Estimates, from a fitted model

ML-estimated Debye characteristic temperature [K]:
NNiGe 472
ErV 209
LuMnTe 213
TlPd2Sn (Fm-3m, No. 225) 159
Sr0.05Pb0.95O 168
ZnNi2 392
BaMgV4O8 497
Ni0.9Rh0.1 440